1. MgPt5Zn2 (I4/mmm): ML-r²SCAN root mean square (RMS) electron velocity on the Fermi surface 4.25 ×10⁵ m/s
2. Sc4HfIn5 (P4/mmm): ML-r²SCAN root mean square (RMS) electron velocity on the Fermi surface 4.82 ×10⁵ m/s
3. ZnSc6O4 (Cmcm): ML-r²SCAN root mean square (RMS) electron velocity on the Fermi surface 2.46 ×10⁵ m/s
4. In9Ga2Sb (P4/mmm): ML-r²SCAN root mean square (RMS) electron velocity on the Fermi surface 12.0 ×10⁵ m/s
5. Tc2CS (P63/mmc): ML-r²SCAN root mean square (RMS) electron velocity on the Fermi surface 3.93 ×10⁵ m/s
6. BaMg7Ru5 (Imm2): ML-r²SCAN root mean square (RMS) electron velocity on the Fermi surface 3.30 ×10⁵ m/s
7. Hf2Fe9Ni6 (I-42m): ML-r²SCAN root mean square (RMS) electron velocity on the Fermi surface 2.51 ×10⁵ m/s
8. BaCoN (Cmcm): ML-r²SCAN root mean square (RMS) electron velocity on the Fermi surface 2.72 ×10⁵ m/s
9. BaAs2 (Cmcm): ML-r²SCAN+rVV10 root mean square (RMS) electron velocity on the Fermi surface 5.41 ×10⁵ m/s
10. Sc4Sb2AsS (P2/m): ML-r²SCAN root mean square (RMS) electron velocity on the Fermi surface 6.03 ×10⁵ m/s
11. FePd2B (Pnma): ML-r²SCAN+rVV10 root mean square (RMS) electron velocity on the Fermi surface 3.32 ×10⁵ m/s
12. Nb3CrCu7 (Cmcm): ML-r²SCAN root mean square (RMS) electron velocity on the Fermi surface 2.76 ×10⁵ m/s
13. Nb4In2CN (P-3m1): ML-r²SCAN root mean square (RMS) electron velocity on the Fermi surface 4.66 ×10⁵ m/s
14. Hf2ZrZn (P2/m): ML-r²SCAN root mean square (RMS) electron velocity on the Fermi surface 3.24 ×10⁵ m/s
15. Y4InTe2 (P-4n2): ML-r²SCAN+rVV10 root mean square (RMS) electron velocity on the Fermi surface 2.54 ×10⁵ m/s
16. Cu2Te2S (P-1): ML-r²SCAN root mean square (RMS) electron velocity on the Fermi surface 3.53 ×10⁵ m/s